Crystal, Space group, Method, r2SCAN electronic dielectric constant
ZnSeO3 (zinc selenite), Pnma, ML-DFT (r2SCAN), 4.17